Estimated by a model fitted to DFT

surrogate r2SCAN+rVV10 gives P-31c Ti3O(0001) on C2/m NbAs2(10-1) an ideal work of separation (W_sep) of 3.33 J/m^2. surrogate r2SCAN+rVV10 gives hexagonal NbSe2(0001) deposited on CsCl-type TmTl(111) an ideal work of separation (W_sep) of 1.97 J/m^2.